ML estimates for possibly hypothetical materials (not first-principles results):

monolayer BiOBr on CoSi2(111) by ML-r2SCAN+rVV10 → unrelaxed work of separation W_sep 0.28 J/m^2
antimony(01-12)–single-layer platinum disulfide interface by ML-r2SCAN+rVV10 → unrelaxed work of separation W_sep 0.39 J/m^2
ε-ZnO2H2(101)/cubic barium stannate (100) interface by ML-r2SCAN+rVV10 (remark: this method failed a lab check) → interface separation energy 1.48 J/m^2
ordered K0.5Li5.5MoP3O8 (Imm2, no. 44) by ML-HSE06 → estimated bandgap 1.43 eV
melt-quenched amorphous Sn30.3Si3O66.7 by ML-r2SCAN+rVV10 (remark: a learned potential made the glass) → modulus of elasticity 119 GPa
K6Ce3Ta3InO18 (P4mm, no. 99) by ML-r2SCAN → modulus of rigidity 64 GPa
In6AsP5 (P3m1, no. 156) by ML-r2SCAN (remark: without LO-TO splitting) → top zone-centre optical mode 332 cm⁻¹
Al0.6875Ga0.3125Sb/InAs0.25P0.75 on GaP(110) by ML-HSE06 + SOC (remark: this method failed a lab check) → valence band step from the second layer to the first layer 0.92 eV
Y5MgV3O16 (Ama2, no. 40) by ML-r2SCAN → static dielectric constant ε_0 13.6
SrHf3As4 (P63/mmc, no. 194) by ML-r2SCAN → estimated bandgap 0.00 eV
HfIr3 on O-terminated diamond(111) by ML-r2SCAN with HSE06 band edges (remark: this method failed a lab check) → electron Schottky barrier 3.90 eV
largely disordered Zr3Ni electrode on zirconia, with 7 interfacial O atoms per nm² by ML-r2SCAN (remark: a learned potential made the glass) → unrelaxed work of separation 3.64 J/m^2
Sc3SnS2 (Immm), (105) surface by ML-r2SCAN → work function Φ 3.44 eV
P0.9Be0.1O2.35/SiGe gate stack by ML-r2SCAN with hybrid band edges (remark: a learned potential made the glass; this method failed a lab check) → conduction band step from the semiconductor to the insulator 4.08 eV
a-CuZrHf (atomic ratio Cu:Zr:Hf = 65:24:11) by ML-r2SCAN (remark: a learned potential made the glass) → formation energy per atom -0.08 eV per atom
Ag2MgGeSe4 (I-4, no. 82) by ML-r2SCAN+rVV10 (remark: without LO-TO splitting) → top zone-centre optical mode 300 cm⁻¹
SrSc2B12Rh3 (P21/m, no. 11) by ML-r2SCAN → bulk modulus B_0 211 GPa
film of CuPd(110) on indium tantalate (−111) by ML-r2SCAN+rVV10 with HSE06 band edges → electron Schottky barrier 2.33 eV
orthorhombic red lead (100)/hexagonal vanadium aluminum carbide (0001) interface by ML-r2SCAN+rVV10 (remark: this method failed a lab check) → interface separation energy 4.26 J/m^2
Sm2Ti2O5Se2 (I4/mmm) by ML-r2SCAN → static dielectric constant ε_0 41.4
melt-quenched amorphous Si–La–P–O–N (25.2 at.% Si, 5.6 at.% La, 4.2 at.% P, 56.6 at.% O and 8.5 at.% N) by ML-r2SCAN+rVV10 (remark: a learned potential made the glass) → density ρ 3.15 g/cc
film of molybdenum(110) on antimony trioxide (100) by ML-r2SCAN+rVV10 with HSE06 band edges → electron Schottky barrier 1.11 eV
Ba3ScInTeO9 (Amm2, no. 38) by ML-r2SCAN → modulus of rigidity 74 GPa
Ir(O) alloy at 600 K by ML-r2SCAN → Gibbs free energy of grain boundary segregation -1.40 eV
Tl(0001) on CaSnO3(001) (orthorhombic perovskite structure) by ML-r2SCAN+rVV10 (remark: this method failed a lab check) → work of interfacial separation per unit area 0.77 J/m^2
Zr2TaCr6PdPt12 (001) surface (Cmce, no. 64) by ML-r2SCAN → work function Φ 4.75 eV
Ba3SrCu (P21/m, no. 11) by ML-r2SCAN → enthalpy of formation 0.02 eV per atom
C12H13Br3O3 (P-1, no. 2) by ML-r2SCAN+rVV10 → electron effective mass 6.5 m_0
film of lead(001) on Nb-ended Nb2AlC(0001) by ML-r2SCAN+rVV10 (remark: this method failed a lab check) → work of interfacial separation per unit area 2.63 J/m^2
Hf4Zr4In3 (Immm, no. 71) by ML-r2SCAN → estimated bandgap 0.00 eV
HfP2Se7 (C2, no. 5) by ML-r2SCAN+rVV10 → bulk modulus B_0 19.5 GPa
B2Pd3 on GaSb(110) by ML-r2SCAN → interface energy 0.11 J/m^2